Wherever a method is named below, the value is a machine-learned estimate of what it would give, not a calculation or measurement. Some random noise has been added.

With ML-predicted r2SCAN, the interfacial dopant segregation energy for a single B interstitial placed at the Sr5Si3-on-SiGe(001) interface (remark: an idealized interface) is about -2.4 eV.
For the bulk-to-interface transfer energy (dopant energy at the best interface site minus that in the semiconductor) for an interstitial Ni atom at the interface of Au3Zn on Si(111) (remark: an idealized interface), the ML-predicted r2SCAN value is -1.0 eV.
This section concerns the Pt/Ge(001) heterointerface hosting S occupying one Ge site (remark: an idealized interface), whose segregation energy per dopant atom in ML-predicted r2SCAN is -1.8 eV.
The interface segregation energy (referenced to the dopant inside the semiconductor, negative if the best interface site attracts it) for an interface between amorphous HfTiO4 and Si(001) containing a single Nb interstitial (remark: an idealized interface; a learned potential made the glass), according to ML-predicted r2SCAN, is -0.1 eV.
We consider C occupying one Si site at the plane of contact between NbCr2 and Si(111) (remark: an idealized interface), for which the ML-predicted r2SCAN interfacial dopant segregation energy is about -0.79 eV.
The ML-predicted r2SCAN segregation energy (negative when the best interface site is more stable than a site inside the semiconductor) for substitutional S sitting between the Cr (bcc) film and the Si(111) surface (remark: an idealized interface) is about -2.07 eV.
Result for one H atom in an interstitial position placed at the amorphous HfTiO4-on-Si(001) interface (remark: an idealized interface; a learned potential made the glass), ML-predicted r2SCAN level, minimum segregation energy (interface minus semiconductor interior, at the most favourable site): about -1.0 eV.
In the case of B at an interstitial site at the boundary between Si(110) and a film of Y (remark: an idealized interface), the best-site segregation energy from ML-predicted r2SCAN is about -2.86 eV.
Estimated bulk-to-interface segregation energy for S substituting for Si where Ti3Cu4 meets Si(110) (remark: an idealized interface) (ML-predicted r2SCAN): -3.2 eV.
[ML-predicted r2SCAN] The segregation energy per dopant atom for the Ru interstitial located at the Ge(111)/Li boundary (remark: an idealized interface) is -1.2 eV.
For Al occupying one Si site at the interface of Si(001) with an overlayer of Mo3Ge (remark: an idealized interface), we find the ML-predicted r2SCAN segregation energy to be -1.51 eV.
With exchange and correlation described by ML-predicted r2SCAN, the interfacial segregation energy (energy at the preferred interface site, taking the semiconductor interior as zero) for Zr on Ge(001) with an interstitial Pt atom at the interface (remark: an idealized interface) is -2.9 eV.
For an extra Li atom between lattice sites where Zr5Si3 (Mn5Si3 type) meets Ge(110) (remark: an idealized interface), ML-predicted r2SCAN gives the segregation energy (dopant energy at the best interface site minus that inside the semiconductor) as -1.0 eV.
